Estimates from a network trained on simulations for possibly hypothetical materials (not first-principles results):

| formula | symmetry | functional | estimated band gap [eV] |
|---|---|---|---|
| Mg₇Ni₂Mn₇O₁₆ | P-42m, tetragonal | ML-HSE | 3.19 |